Crystal, Space group, Method, Imaginary relative permittivity (2nk) at 633 nm
SbGa7, Fm-3m, ML-r²SCAN, 25.1
Zn2Nb2Te5, P-3m1, ML-r2SCAN+rVV10, 8.9
LaY2SbSe2, P2/m, ML-r2SCAN+rVV10, 3.3
Ba2Zn3Ir, P63/mmc, ML-r²SCAN, 14.4
V2Pd6Au, C2/m, ML-r²SCAN, 32.1
Pa2Fe2Zn, R-3m, ML-r²SCAN, 28.5
Ca12Zr3GaSi6, Immm, ML-r²SCAN, 15.9
ReCoNi2, Cmcm, ML-r²SCAN, 42.2
PtIrS4, Cmmm, ML-r²SCAN, 7.4
Zr4Ru5Ga, P4/mmm, ML-r²SCAN, 22.6
Sr2CdGe7, P-4m2, ML-r²SCAN, 20.9
Sc2VCu15Sn3, Ia-3, ML-r²SCAN, 23.1
In3SiO6, R-3, ML-r²SCAN, 1.2
LuCuGa2, Cmcm, ML-r²SCAN, 22.7
Ta3V3CrSn4W, P3m1, ML-r²SCAN, 24.2
Zn6FeAg5, Cmmm, ML-r²SCAN, 17.5